Estimates, from a fitted model

Columns: ML-estimated melting temperature [K]; ML-estimated formation enthalpy [eV/atom]; ML-estimated Debye temperature [K]; ML-estimated total thermal conductivity [W/(m K)]
SmEu 1165 -0.04 130 5.7
K<sub>3</sub>LaI<sub>6</sub> 825 -1.69 120 0.58
CaIn<sub>4</sub> 760 -0.32 170 21.5
BaIn<sub>2</sub>SiSe<sub>6</sub> 1242 -1.03 190 0.54
CoCl<sub>3</sub> 515 -0.87 230 1.89
Mn<sub>0.3</sub>Zn<sub>0.7</sub>O 1827 -1.88 410 7.6
Al<sub>3</sub>Te<sub>2</sub>Pb<sub>2</sub> 825 -0.28 160 7.6
Ni<sub>2</sub>CrSi 1511 -0.37 370 14.3
Cr5Al 1759 -0.05 560 16.2
Ga<sub>5</sub>O<sub>12</sub>Pr<sub>3</sub> 1969 -2.86 500 6.4
YSn 1866 -0.87 280 22.4
Yb<sub>2</sub>Fe 921 -0.02 150 3.09
Mg<sub>2</sub>SiC<sub>2</sub> 1779 -0.11 690 11.7
Co<sub>5</sub>Ge<sub>3</sub> 1326 -0.20 400 8.4
BaGe<sub>2</sub>O<sub>5</sub> 1551 -2.37 390 2.95
Ho<sub>26</sub>Rh<sub>8</sub>Zn<sub>9</sub> 1181 -0.59 200 1.09